These calculated values have been blurred a little, so none is exact.

Approximate r²SCAN | largely disordered W$_{3}$La deposited on a-HfO$_{2}$, interfacial oxygen 2 nm⁻² (remark: a learned potential made the glass) | unrelaxed W$_{sep}$ | about 3.27 J/m²
For a system consisting of the Y$_{\mathrm{Hf}}$-Y$_{\mathrm{Zr}}$ associate in HfZrO$_{4}$ (Pc, No. 7, ordered mixed crystal) (remark: the host may rearrange around Y_Hf–Y_Zr(+2); the host may rearrange around Y_Hf(+1); the host may rearrange around Y_Zr(+1)), the approximate PBE0 pair binding energy for Y$_{\mathrm{Hf}}^{•}$ + Y$_{\mathrm{Zr}}^{•}$ → (Y$_{\mathrm{Hf}}$–Y$_{\mathrm{Zr}}$)$^{••}$ (positive = bound) is 0.71 eV.
Density functional theory with approximate HSE puts the pair binding energy for v$_{\mathrm{Si}}$′′ + H$_{\mathrm{i}}$′ → (v$_{\mathrm{Si}}$–H$_{\mathrm{i}}$)′′′ (positive = bound) for the v$_{\mathrm{Si}}$-H$_{\mathrm{i}}$ associate in zinc-blende SiGe (ordered mixed crystal) at 1.0 eV.
Evaluating the metastable transition level ε(+/0) measured from the VBM for the Y$_{\mathrm{La}}$-H$_{\mathrm{i}}$ associate in hexagonal La$_{2}$O$_{3}$ with approximate HSE gives 5.4 eV.
